ML estimates for known or invented materials

amorphous Cu74Mg26 oxide
functional: ML-r2SCAN with HSE06's shift
remark: a learned potential made the glass; this method failed a lab check
estimated Tauc-plot optical bandgap: 3.23 eV

amorphous Nb<sub>0.33</sub>As<sub>0.11</sub>Te<sub>0.56</sub>
functional: ML-r2SCAN with HSE06's shift
remark: a learned potential made the glass; this method failed a lab check
estimated Tauc-plot optical bandgap: 1.33 eV

amorphous Ge<sub>0.17</sub>Si<sub>0.74</sub>As<sub>0.09</sub>
functional: ML-r2SCAN with HSE06's shift
remark: a learned potential made the glass; this method failed a lab check
estimated Tauc-plot optical bandgap: 1.24 eV

amorphous Al<sub>0.67</sub>Si<sub>0.24</sub>Mg<sub>0.09</sub>O<sub>1.575</sub>
functional: ML-r2SCAN with HSE06's shift
remark: a learned potential made the glass; this method failed a lab check
estimated Tauc-plot optical bandgap: 5.76 eV

amorphous Al49Zr31Y20 oxide
functional: ML-r2SCAN with HSE06's shift
remark: a learned potential made the glass; this method failed a lab check
estimated Tauc-plot optical bandgap: 5.50 eV

amorphous La<sub>0.79</sub>Ti<sub>0.21</sub>O<sub>1.605</sub>
functional: ML-r2SCAN with HSE06's shift
remark: a learned potential made the glass; this method failed a lab check
estimated Tauc-plot optical bandgap: 4.69 eV

non-crystalline Si–La–Y–O–N (16.6 at.% Si, 17 at.% La, 8.9 at.% Y, 28.8 at.% O and 28.8 at.% N)
functional: ML-r2SCAN with HSE06's shift
remark: a learned potential made the glass; this method failed a lab check
estimated Tauc-plot optical bandgap: 3.60 eV

amorphous Al79B16Zr5 oxide
functional: ML-r2SCAN with HSE06's shift
remark: a learned potential made the glass; this method failed a lab check
estimated Tauc-plot optical bandgap: 5.76 eV

amorphous Fe74Li26 oxide
functional: ML-r2SCAN with HSE06's shift
remark: a learned potential made the glass; this method failed a lab check
estimated Tauc-plot optical bandgap: 3.86 eV

amorphous Fe73Lu20La7 oxide
functional: ML-r2SCAN with HSE06's shift
remark: a learned potential made the glass; this method failed a lab check
estimated Tauc-plot optical bandgap: 4.02 eV

amorphous Zr73Ba27 oxynitride with 7% N
functional: ML-r2SCAN with HSE06's shift
remark: a learned potential made the glass; this method failed a lab check
estimated Tauc-plot optical bandgap: 4.23 eV

amorphous Mg<sub>0.56</sub>Nb<sub>0.44</sub>O<sub>1.66</sub>
functional: ML-r2SCAN with HSE06's shift
remark: a learned potential made the glass; this method failed a lab check
estimated Tauc-plot optical bandgap: 4.45 eV

amorphous In<sub>0.02</sub>S<sub>0.98</sub>
functional: ML-r2SCAN with HSE06's shift
remark: a learned potential made the glass; this method failed a lab check
estimated Tauc-plot optical bandgap: 2.49 eV

amorphous Si68Cu24Ti8 oxide
functional: ML-r2SCAN with HSE06's shift
remark: a learned potential made the glass; this method failed a lab check
estimated Tauc-plot optical bandgap: 4.56 eV

amorphous Ag<sub>0.12</sub>Si<sub>0.14</sub>Sb<sub>0.2</sub>Te<sub>0.54</sub>
functional: ML-r2SCAN with HSE06's shift
remark: a learned potential made the glass; this method failed a lab check
estimated Tauc-plot optical bandgap: 0.66 eV

amorphous As26Ge36S38
functional: ML-r2SCAN with HSE06's shift
remark: a learned potential made the glass; this method failed a lab check
estimated Tauc-plot optical bandgap: 1.06 eV